compound & space group & system & theory & remark & result \\
\hline
Cs$_{2}$Sc$_{2}$NpS$_{6}$(10-1) surface & No. 12 & from the bulk band edges & ML-r²SCAN & - & ionization energy 4.64 eV \\
orthorhombic MgGeN$_{2}$(010) deposited on trigonal ZrS$_{2}$(0001) & - & - & ML-r2SCAN+rVV10 with HSE06 band edges & - & VBO (MgGeN$_{2}$ relative to ZrS$_{2}$) -0.03 eV \\
Nb$_{3}$SBr$_{7}$ homobilayer & - & - & ML-r2SCAN+rVV10 & this method failed a lab check & W$_{sep}$ 0.248 J/m^2 \\
LiCuNpS$_{3}$(100) surface & No. 63 & - & ML-r2SCAN+rVV10 & - & γ$_{surf}$ 0.75 J/m^2 \\
Ca$_{12}$GaSe$_{9}$S$_{6}$ & No. 1 & - & ML-r2SCAN+rVV10 & - & predicted bandgap energy 0.08 eV \\
Ca$_{4}$As$_{2}$O & No. 14 & $\mathrm{Ca_{i}}$ center & ML-r2SCAN+rVV10 with HSE06 band edges & further charges may be stable & (+/0) donor level above the valence band 1.87 eV \\
PbCuAsS3 & Pmn21 & interstitial S, in the growth that favours it most & ML-r2SCAN with HSE06 band edges & further charges may be stable & defect formation energy at mid-gap 1.13 eV \\
I-42d ZnSnP2(110) on R32 Ga7Te10(01-12) & - & - & ML-r2SCAN+rVV10 & this method failed a lab check & ideal work of separation 0.73 J/m^2 \\
Ca2SnO4 & C2/m & - & ML-r²SCAN & - & ε$_{elec}$ from r2SCAN 3.48 \\
orthorhombic IrSi(011) contact on Ag$_{3}$VSe$_{4}$(110) (Pmn2$_{1}$) & - & - & ML-r2SCAN+rVV10 with HSE06 band edges & this method failed a lab check & electron barrier height 0.42 eV \\
HfNbNiSb$_{2}$ & No. 6 & - & ML-r²SCAN & - & bulk modulus 124 GPa \\
Fe$_{2}$GaSnTe$_{4}$ & No. 42 & - & ML-r2SCAN+rVV10 & - & plasma frequency 1.24 eV \\
NaMgScTeS$_{2}$(100) surface & No. 44 & - & ML-r²SCAN & - & ionization energy 5.03 eV \\
PdGe & No. 62 & paired Pd-on-Ge and Ge-on-Pd antisites, charge: 0 & ML-r²SCAN & - & site-exchange energy for two neighboring atoms 1.86 eV \\
LuGaO & No. 147 & - & ML-r²SCAN & - & shear elastic modulus 39.2 GPa \\
Y$_{4}$AgGe$_{2}$Si$_{3}$ & No. 166 & - & ML-r²SCAN & - & ρ(300 K) 41.3 uOhm cm \\
Mn2VNi2IrPd2 & R-3m & - & ML-r²SCAN & - & formation energy per atom -0.27 eV per atom \\
orthorhombic La$_{3}$TaO$_{7}$(001)/bcc W(110) stack & - & - & ML-r2SCAN+rVV10 & this method failed a lab check & ideal work of separation 2.06 J/m^2 \\
Pd$_{3}$PtSe$_{8}$ & No. 166 & - & ML-r2SCAN+rVV10 & - & formation energy per atom -0.35 eV per atom \\
amorphous Fe$_{0.57}$Ge$_{0.21}$P$_{0.22}$ & - & - & ML-r²SCAN & a learned potential made the glass & E$_{form}$ 0.02 eV per atom \\
Rh$_{2}$GeRe(110) surface & No. 26 & - & ML-r²SCAN & - & vacuum work function 4.77 eV \\
LaIr$_{2}$Ca(001) surface & No. 51 & - & ML-RPBE & - & DFT-RPBE CH$_{3}$ adsorption energy 0.58 eV \\
CaMg$_{7}$Cu$_{5}$ & No. 44 & - & ML-r²SCAN & - & predicted bandgap energy 0.00 eV \\
amorphous Mo58Si42 & - & - & ML-r²SCAN & a learned potential made the glass & E$_{form}$ -0.12 eV per atom \\